ML-r2SCAN predicts that AgPd$_{2}$Y$_{6}$ (space group Immm) has a volume-normalised absorption cross-section of a small spherical particle in water over 700–1350 nm of 5.47 μm²/μm³.
ML-PBEsol predicts that Ta6Ni6Ga (space group R-3m) has a mass per unit volume of 14.2 g/cm3.
ML-r2SCAN predicts that TiAsO$_{4}$H (space group C2/c) has a F$_{vib}$(100 K) of 102.5 meV atom⁻¹.
ML-r2SCAN+rVV10 shifted to the HSE06 gap predicts that Mg$_{12}$H$_{8}$Br$_{2}$FeN$_{4}$ (space group Pnnm) has a lowest photon energy with direct absorption coefficient α$_{dir}$ ≥ 1 μm⁻¹ of 2.95 eV.